Estimated by a model fitted to DFT

Task: estimate the ML-predicted HSE06 result for Pd on Si's site next to interstitial N in diamond cubic Si [Fd-3m].
Answer: pair binding energy ((Pd_Si-N_i)^• from Pd_Si^× + N_i^•, positive means attraction) 1.28 eV

Q: What does ML-HSE06 give for I on O's site next to interstitial Co in α-Al2O3 [R-3c]?
A: The pair binding energy ((I_O-Co_i)′′ from I_O′ + Co_i′, positive means attraction) is 0.8 eV.